ML-r²SCAN gives Ge3AsP2 in C2/m a hole effective mass m_h* of 0.4 m0.
ML-r²SCAN predicts that non-crystalline Ni63Co18Ba15W4 (at.%) (remark: a learned potential made the glass) has an E_form of 0.1 eV atom⁻¹.
ML-r²SCAN+rVV10 with HSE06 band edges predicts that a Sr_Rb center in ordered KRb4CuSb0.5P1.5 in P1, #1 (remark: further charges may be stable) has a (+/0) thermodynamic transition level above the valence band edge of 1.2 eV.
ML-r²SCAN+U gives Cr1 F6 La1 in Fm-3m, #225 an electron effective mass of 4 m0.
ML-r²SCAN gives N6 Na1 Sc3 W2 in R-3m, #166 a G-modulus of 143 GPa.
ML-TASK gives Li2 S3 Sn1 in Cmc21, #36 a predicted electronic band gap of 3.3 eV.
ML-r²SCAN predicts that the (100) surface plane of Ag1 Ba1 F1 Te1 in P4/nmm, #129 (from the bulk band edges) has a valence band maximum below the vacuum level of 3.9 eV.
ML-HSE predicts that molybdenum oxytrichloride in P42/mnm, #136 has a predicted electronic band gap of 2.2 eV.
ML-r²SCAN gives the (112) surface of AlBe4 in Cmcm a vacuum work function of 4.6 eV.
ML-HSE predicts that Ag1 Bi1 O8 Pd6 in Pm-3, #200 has a predicted electronic band gap of 0.0 eV.
ML-r²SCAN gives Ag4 Ga1 Mg3 in I4/mmm, #139 a Drude plasma energy ħΩ_p of 7.3 eV.
ML-r²SCAN+rVV10 with HSE06 band edges predicts that the ZnTe(110) [F-43m]/HfO2(001) [P42/nmc] heterointerface has a valence band lineup (ZnTe measured from HfO2) of 3.7 eV.